| Crystal | Space group | Case | Method | Remark | Result |
|---|---|---|---|---|---|
| a-Si0.86Sr0.14O1.376N0.323 | - | - | ML-r²SCAN | a learned potential made the glass | formation energy -2.56 eV/atom |
| LiReO3 | Im-3 | O migration by the vacancy mechanism, path: the easiest | ML-r2SCAN on a learned potential's paths | - | migration barrier 1.74 eV |
| TaIrO4(151) surface | Cmmm, orthorhombic | from the bulk band edges | ML-HSE06 | - | ionization potential 6.04 eV |
| Nb3TeBr4F3 | P3m1, trigonal | - | ML-r²SCAN | - | electronic permittivity by r2SCAN 5.62 |
| RhSn(10-10) surface | P-62m, hexagonal | - | ML-PBEsol | - | surface energy 1.50 J/m² |
| Ru (elemental ruthenium) | P63/mmc, hexagonal | dilute Mn impurity | ML-r²SCAN | - | heat of solution from its element 0.14 eV |
| Mg6Ge3RuRh2 | P63/mmc | - | ML-r2SCAN+rVV10 | - | shear modulus 53 GPa |
| SrxCa1−xTiO3 (x = 0.5)–LaAlxSc1−xO3 (x = 0.5) heterointerface on a (001) SrZr0.5Ti0.5O3 substrate | - | - | an ML model of a dielectric-dependent hybrid + SOC | this method failed a lab check | hole barrier from the first layer into the second 0.34 eV |
| YBi3S6 | P21/m | at 300 K | ML-r²SCAN | - | isotopically pure lattice thermal conductivity 1.31 W/(m K) |
| La2Ir4As3P | P-4m2, tetragonal | - | ML-r²SCAN | - | predicted band gap 0.00 eV |
| amorphous SiO2/HfO2 with an oxide layer of 75% Pr and 25% Ti | - | - | ML-r²SCAN | a learned potential made the glass; this method failed a lab check; the HfO2 is largely crystalline | threshold shift -0.460 V |
| Cd2CoSnHg2Au2S8 | P21/m, monoclinic | - | ML-r²SCAN | - | electronic permittivity 8.9 |
| CaSi/4H-SiC (000-1) contact | - | - | ML-r2SCAN with HSE06 band edges | this method failed a lab check | electron barrier 2.42 eV |
| NaCd2InTe4(102) surface | I-42m, tetragonal | - | ML-r²SCAN | - | ionization potential 5.49 eV |
| Nd6Zr2SO12 | P3m1, trigonal | - | ML-HSE06 | 4f levels left out | predicted band gap 4.11 eV |
| LaScO3–BaxCa1−xHfO3 (x = 0.5) heterointerface on a (001) PrScO3 substrate | - | - | an ML model of a dielectric-dependent hybrid + SOC | this method failed a lab check | electron barrier from the first layer into the second -0.74 eV |
| BaHo2FeS5 | P-1, triclinic | - | ML-HSE06 | 4f levels left out | predicted band gap 1.89 eV |
| AgPt2Se4(001) surface | P2/m, monoclinic | from the bulk band edges | ML-HSE06 | - | ionization potential 4.78 eV |
| SrNbWO6 | Amm2 | - | ML-r²SCAN | - | plasma energy in r2SCAN 2.21 eV |
| Ag2MnTeSe4 | Pmn21, orthorhombic | - | ML-r²SCAN | - | shear modulus 8.7 GPa |
| crystalline AlTi on amorphous HfO2 with 7 O/nm² between them | - | - | ML-r²SCAN | a learned potential made the glass; this method failed a lab check | effective work function 3.72 eV |
| FePt3 | Pm-3m, cubic | pair of Pt_Fe and Fe_Pt antisite defects, charge: 0 | ML-r²SCAN | - | energy to exchange two nearby atoms 0.81 eV |
| Ru (0001) deposited on SrO (001) | - | - | ML-r2SCAN+rVV10 with HSE06 band edges | - | electron barrier 2.47 eV |
| Al8Te9Se3 | Pnma, orthorhombic | - | ML-r²SCAN | - | mean lattice thermal conductivity with one isotope of each element at 300 K by the Boltzmann equation in r2SCAN 1.98 W/(m K) |
| Mg2TcN3 | P-1 | - | ML-r²SCAN | - | bulk modulus 156 GPa |
| InScO4 | P2/c, monoclinic | - | ML-r²SCAN | without LO-TO splitting | top optical phonon 819 cm⁻¹ |
| Ag8Fe4NiGe3O16(01-1) surface | P1, triclinic | - | ML-r²SCAN | - | surface energy 0.73 J/m² |
| monoclinic Pd5B2 (100) contact to tetragonal NiF2 (101) | - | - | ML-r2SCAN+rVV10 with HSE06 band edges | this method failed a lab check | electron barrier 2.67 eV |
| In0.1875Al0.125Ga0.6875As0.75P0.25–Al0.875Ga0.125As0.0625P0.9375 heterointerface on a (001) GaP substrate | - | - | ML-HSE06 + SOC | this method failed a lab check | electron barrier from the first layer into the second -0.37 eV |
| Li4HfBe4Pb2O11 | P-1, triclinic | - | ML-HSE06 | - | electronic permittivity 3.95 |
| B3 magnesium telluride | - | Vac_Te defect | ML-DD-RSH-CAM | further charges may be stable | transition level above valence band (0/-1) 3.37 eV |
| W3TeSe5(001) surface | Cm, monoclinic | - | ML-r2SCAN+rVV10 | - | surface energy 0.18 J/m² |